Formula & Symmetry & Theory & Remark & Result \\
\hline
cubic ZrOS(100)/2H-AgAlO2(10-10) interface & - & ML-r²SCAN+rVV10 & this method failed a lab check & ideal work of separation (W_sep) 1.35 J m⁻² \\
CaAg2WS4 & P-1 & ML-r2SCAN & - & Tr(κL)/3 of the isotopically pure material at room temperature (BTE, r2SCAN functional) 0.70 W m-1 K-1 \\